All values below are estimates from a machine-learned model of what the named method would give, not calculations or measurements. Some random noise has been added.

Checked the ML-HSE06 hybrid DFT binding energy (positive if they attract) (between neutral defects) for Zn on Ce's site next to interstitial Fe in ceria (CeO2) (Fm-3m) and got about 5.07 eV.
Method: ML-HSE06 hybrid DFT; property: E_bind (> 0 is attractive) for neutral defects; structure: the (v(O) + Mg(Hf)) complex in zircon-type hafnium silicate; value: about 6.2 eV.
The ML-HSE06 hybrid DFT complex binding energy (neutral defects, positive means attraction) for an interstitial niobium atom adjacent to an interstitial iron atom in cubic TeZn is about 2.6 eV.
This section concerns substitutional calcium on the W site paired with the lithium adatom at nearest-neighbour distance in monolayer WS2 (remark: all defects neutral), whose defect-pair binding energy in ML-HSE06 hybrid DFT is 2.12 eV.
Here the pair binding energy (neutral charge states, negative if unbound) for a single Mo vacancy in the first coordination shell of the rhenium-on-Te substitution in monolayer MoTe2 is given by ML-HSE06 hybrid DFT as 2.73 eV.
The E<sub>bind</sub> for neutral pair from neutral constituents (positive if bound) obtained with ML-HSE06 hybrid DFT for interstitial nickel adjacent to arsenic-site antimony in CuAu-I ordered As<sub>2</sub>GaIn (#115, long-range-ordered alloy) is 0.2 eV.
The pair binding energy (neutral charge states, negative if unbound) obtained with ML-HSE06 hybrid DFT for the tantalum-on-W substitution in the first coordination shell of an empty W lattice site in monolayer WS2 is about 0.1 eV.
